Read every value below as a machine-learned estimate of what the stated method would give, not as a calculation or measurement. Some random noise has been added.

The ML-predicted hybrid DFT (HSE06) data give the interstitial detachment energy (cost of moving the added interstitial far from the cluster, all species neutral) for the Ni_i defect bound to the B2V complex in diamond-cubic Ge as about 3.1 eV.
For the P-Hf pair (P_{Ge}–Hf_{i}) in diamond-cubic Ge, the ML-predicted hybrid DFT (HSE06) complex binding energy (neutral pair from neutral constituents, energy released on pairing) is 0.6 eV.
For the complex formed by a silicon-for-boron substitution and an interstitial manganese atom (Si_B–Mn_i) in zinc-blende BAs, the ML-predicted hybrid DFT (HSE06) E_bind for neutral pair from neutral constituents (> 0 is attractive) is 0.24 eV.
We report the ML-predicted hybrid DFT (HSE06) binding energy of the complex for neutral defects (energy released on pairing) for an interstitial gold atom paired with substitutional platinum in Ge as 1.3 eV.
ML-predicted DFT (r2SCAN) work of separation (relaxed separated slabs minus the joined interface, per unit area, with the impurity on its preferred side) for the In(101)/Ni₂Si(210) (Co2Si structure) interface after the addition of 8.9 atoms/nm² of O (remark: not checked against measurements): 1.32 J/m^2.
The short answer is that the ML-predicted hybrid DFT (HSE06) complex binding energy (isolated defects minus complex) for neutral defects for vanadium at a substitutional site next to lanthanum at a substitutional site in α-Ge is 2.8 eV.
Our ML-predicted DFT (r2SCAN) estimate of the segregation energy per dopant atom for the Mg-on-Si substitution at the plane of contact between CuTe and Si(110) (remark: an idealized interface) is -2.9 eV.
Using ML-predicted DFT (r2SCAN), we find that the dopant segregation energy (positive if the dopant prefers the semiconductor interior to every interface site) for the a-Ca₀.₈Ge₀.₂O₁.₂/SiGe(001) heterointerface hosting a single Cl interstitial (remark: an idealized interface; a learned potential made the glass) is -5.9 eV.
The predicted relaxed work of separation (cost per unit area of detaching the film, with the impurity on the more favourable face) for MgF₂(101) (rutile structure) coated with Tl(0001), with S at a dose of 2.0e14 cm^-2 at the boundary (remark: not checked against measurements), using ML-predicted DFT (r2SCAN), is about 0.2 J/m^2.
With exchange and correlation described by ML-predicted DFT (r2SCAN), the minimum segregation energy (interface minus semiconductor interior, at the most favourable site) for an interstitial Cu atom where Lu₃Si₅ meets Si(111) (remark: an idealized interface) is -0.94 eV.
For reference, the ML-predicted DFT (r2SCAN) work of adhesion (energy per area to part the interface into relaxed surfaces, leaving the impurity where the energy is lower) for the Fe(110)/La-terminated La₂SiO₅(010) (X1 oxyorthosilicate structure) interface with N at 0.45 monolayer coverage (remark: not checked against measurements) is 1.5 J/m^2.
ML-predicted hybrid DFT (HSE06) sequential binding energy (energy with which the preformed neutral cluster holds one further neutral interstitial) for Ta at an interstitial site attached to a vacancy whose nearest neighbours include one Sb in diamond cubic Si (Fd-3m): about 2.8 eV.
ML-predicted DFT (r2SCAN) bulk-to-interface transfer energy (dopant energy at the best interface site minus that in the semiconductor) for an extra Al atom between lattice sites located at the Ge(110)/La boundary (remark: an idealized interface): -3.4 eV.
